Surrogate-model predictions

{"formula": "GaP (gallium phosphide)", "case": "complex formed by a S-on-P substitution and a Na interstitial defect", "xc": "surrogate HSE06", "pairing energy (energy cost of separating the pair) for Fermi energy at the valence band edge [eV]": -0.45}
{"formula": "GaN (gallium nitride)", "case": "complex formed by a Lu-on-Ga substitution and a Mg-on-Ga substitution", "xc": "ML-estimated HSE06", "pairing energy (energy cost of separating the pair) for neutral defects [eV]": 0.09}
{"formula": "bixbyite In₂O₃", "case": "complex formed by a Cl interstitial defect and interstitial O", "xc": "estimated HSE06", "pairing energy (energy cost of separating the pair) for Clᵢ¹⁺ + Oᵢ¹⁺ -> (Clᵢ-Oᵢ)²⁺ [eV]": -0.16}
{"formula": "monoclinic O₂Zr", "case": "complex formed by a Re-on-Zr substitution and a vacant O site", "xc": "estimated HSE06", "pairing energy (energy cost of separating the pair) for Re_{Zr}¹⁺ + Va_{O}²⁺ -> (Re_{Zr}-Va_{O})³⁺ [eV]": -0.15}
{"formula": "h-BN", "sg": "P6₃/mmc, hexagonal", "case": "complex formed by a Sc-on-B substitution and a Li interstitial defect", "xc": "ML-predicted HSE06", "pairing energy (energy cost of separating the pair) for Sc_{B}⁰ + Liᵢ¹⁺ -> (Sc_{B}-Liᵢ)¹⁺ [eV]": 0.98}
{"formula": "HfO2", "sg": "Pca21", "case": "In on Hf's site next to interstitial vanadium (V, which isn't a vacancy)", "xc": "ML-predicted HSE06", "pairing energy (energy cost of separating the pair) for Fermi level at the host's own trapped hole's level [eV]": 0.42}
{"formula": "4H-CSi", "case": "complex formed by a S-on-Si substitution and a vanadium-on-Si substitution", "xc": "ML-predicted HSE06", "pairing energy (energy cost of separating the pair) for S_{Si}¹⁺ + vanadium_{Si}⁰ -> (S_{Si}-vanadium_{Si})¹⁺ [eV]": 1.15}
{"formula": "Si", "case": "complex formed by interstitial Si and interstitial Si", "xc": "ML-estimated HSE06", "pairing energy (energy cost of separating the pair) for Siᵢ⁰ + Siᵢ¹⁺ -> (Siᵢ-Siᵢ)¹⁺ [eV]": 3.39}